Estimated by a model fitted to DFT

Compound, Functional, Remark, Work of separation [J/m^2]
Nb₅Se₄(110)/Mo₃Si(100) junction, ML-predicted r2SCAN+rVV10, -, 2.2
HgIn(011̄2)/NbTe₂(201̄) junction, ML-predicted r2SCAN+rVV10, -, 0.7
Im-3m Nb(100) on Fm-3m ScB12(100), ML-predicted r2SCAN+rVV10, -, 5.1
P42/mnm CoGa3(100) on P63/mmc C(0001), ML-predicted r2SCAN+rVV10, -, 0.3
LiTl(100)/PtSi(011) junction, ML-predicted r2SCAN+rVV10, -, 1.9
orthorhombic BaTiO₃(100)/InGaAs₂(100) [zincblende (110)] junction, ML-predicted r2SCAN+rVV10, -, 0.7
CoGe₂(201)/Si(110) junction, ML-predicted r2SCAN+rVV10, this method failed a lab check: work of separation, 2.2
LaMg₂(111)/Ti₂AlN(0001) junction, ML-predicted r2SCAN+rVV10, -, 2.8
Fm-3m Pt(100) on R-3c Ni3C(10-14), ML-predicted r2SCAN+rVV10, -, 4.4
V₂AlC(0001)/KMnF₃(100) junction, ML-predicted r2SCAN+rVV10, this method failed a lab check: work of separation, 2.3
BaSnO₃(110)/NaCl(110) junction, ML-predicted r2SCAN+rVV10, -, 1
TaSb₂(101̄)/PtCoO₂(0001) junction, ML-predicted r2SCAN+rVV10, -, 3.5
Pb(001)/N-ended tungsten carbide-structured TaN(101̄2), ML-predicted r2SCAN+rVV10, "this method has passed no lab check, and failed one on pairs that react", 0.9
P-3m1 Ag2F(01-11) on Pmc21 InGaN2(010) [wurtzite (10-10)], ML-predicted r2SCAN+rVV10, this method failed a lab check: work of separation, 1.5
Pm-3m NiAl(110) on Pnma Sr3SiO(010), ML-predicted r2SCAN+rVV10, this method failed a lab check: work of separation, 1.3
MgPdF₆(011̄2)/ZnO(101̄0) junction, ML-predicted r2SCAN+rVV10, -, 0.8